{"formula": "orthorhombic YPtGe", "sg": "Pnma", "case": "point defect v_Pt^{×}, in the platinum-rich limit", "xc": "ML-DFT-r2SCAN", "formation energy [eV]": 2.72}
{"formula": "monoclinic Rb4AgLi3O4", "sg": "Cm", "xc": "ML-r²SCAN+rVV10", "rigidity modulus [GPa]": 16.1}
{"formula": "monolayer TiS3 on NiSi2(110)", "xc": "ML-r²SCAN+rVV10 with HSE06 band edges", "remark": "this method failed a lab check", "n-type Schottky barrier [eV]": 0.23}
{"formula": "GaAs (001) covered by SrSi", "xc": "ML-r²SCAN with HSE06 band edges", "remark": "this method failed a lab check", "n-type Schottky barrier [eV]": 0.41}